# Machine-learning estimates for real and hypothetical materials (not first-principles results)

* MgCr3S4 (C2/c), neutral S vacancy, S-rich: ML-r²SCAN formation energy 3.43 eV
* amorphous Nb12Si8S53As27: ML-r2SCAN+rVV10 (remark: a learned potential made the glass) Young's modulus 20.4 GPa
* CuSe (Pmmn), neutral vacancy on the selenium sublattice, Se-rich regime: ML-r2SCAN+rVV10 formation energy 1.66 eV
* Pb3Zr on amorphous Al2O3: ML-r²SCAN (remark: a learned potential made the glass; this method failed a lab check) effective work function 4.05 eV
* Mn2Cu3B2H2Cl2O8 (P1), at 300 K: ML-r2SCAN+U isotopically pure lattice thermal conductivity 2.14 W/(m K)
* NaCa5Cr4Ge5O20(AsO4) (I-4c2), neutral O vacancy, O-rich: ML-r2SCAN+U formation energy 2.82 eV
* KPd2S3 (R-3m): ML-r²SCAN electronic permittivity 8.4
* CoAs2 (P21/c), Ge on As's site: ML-r2SCAN with HSE06 band edges (remark: further charges may be stable) transition level above valence band (0/-1) 0.00 eV